Ca1 Pd4 Sb2 Zn1 (space group R-3m, no. 166) was studied in ML-r2SCAN, where its plasma energy equals 4.84 eV.

Nb3 Sn1 Ti4 (space group P31c, no. 159) was studied in ML-r2SCAN, where its plasma energy equals 2.72 eV.

Ca3 Co7 Os21 Pd2 Zn4 (space group P6<sub>3</sub>/mmc, no. 194) was studied in ML-r2SCAN, where its plasma energy equals 2.54 eV.

Al2 Cu8 Zn1 (space group P-1, no. 2) was studied in ML-r2SCAN, where its plasma energy equals 7.85 eV.

Ga3 Ni2 S2 Se1 (space group Cm, no. 8) was studied in ML-r2SCAN+rVV10, where its plasma energy equals 2.31 eV.

Ni4Au2Ge7 (space group C2/m) was studied in ML-r2SCAN, where its plasma energy equals 4.23 eV.

C1 Ti2 Zr1 (space group Cm, no. 8) was studied in ML-r2SCAN, where its plasma energy equals 2.80 eV.

Within ML-r2SCAN, from the Fermi surface, Ba8Ir8Au7O (space group Pm) is found to have a mean plasma frequency of 1.89 eV.